- Rb₂MnV₂O₇(110) [P4₂/mnm]: ML-r²SCAN+U+rVV10 specific surface energy 0.6 J m-2
- Th2Mg3Bi3 [P63/mcm], (10-10) surface: ML-r²SCAN+rVV10 specific surface energy 0.7 J m-2
- Rb₃TlCu₄Ge₄Se₁₂(100) [P4cc]: ML-r2SCAN specific surface energy 0.2 J m-2
- Al₈Zn₉In₄Se₁₈S₉(211̄) [C2]: ML-r²SCAN+rVV10 specific surface energy 0.7 J m-2
- SrY₃O₅(010) [Amm2]: ML-r2SCAN specific surface energy 1.0 J m-2
- Li₃BeZn₂P₃(112) [Cmcm]: ML-r2SCAN specific surface energy 0.6 J m-2
- SbNSe₂F₆(001) [C2/m]: ML-r²SCAN+rVV10 specific surface energy 0.2 J m-2
- Pt3InSn2 [I-42d], (101) surface: ML-r²SCAN+rVV10 specific surface energy 1.2 J m-2